Task: estimate the ML-DFT (r2SCAN) result for trigonal RhCo2 (space group No. 164).
Answer: log moment slope with log volume 0.53

Q: What does ML-DFT (r2SCAN) give for Na2Ti3Nb2O12 (space group Cm)?
A: The longitudinal sound speed is 7.10 km/s.

Task: estimate the ML-r²SCAN+rVV10 shifted to the HSE06 gap result for triclinic N16H15Br3O2 (space group No. 2).
Answer: birefringence at long wavelengths 0.240

Q: What does ML-DFT (r2SCAN) give for orthorhombic CaPdF4 (space group No. 65)?
A: The estimated least direct gap slope with log volume is 0.12 eV.

Q: What does ML-hybrid DFT (HSE06) give for tetragonal GaZrSbO6 (space group No. 102)?
A: The birefringence is 0.106.

Task: estimate the ML-r²SCAN+rVV10 result for the CuAu(101)/MgTiO3(0001) (ilmenite type) interface (remark: this method failed a lab check).
Answer: work of adhesion (at most twice the metal's surface energy) 0.82 J/m²

Task: estimate the ML-DFT (r2SCAN) result for tetragonal Ag16Ga7AlB8S32 (space group No. 82).
Answer: magnetic moment 0.000 μB per atom

Q: What does ML-r²SCAN+rVV10 give for the Cd(0001)/Mo-terminated MoC(0001) (tungsten carbide type) interface (remark: this method failed a lab check)?
A: The work of adhesion (at most twice the metal's surface energy) is 0.93 J/m².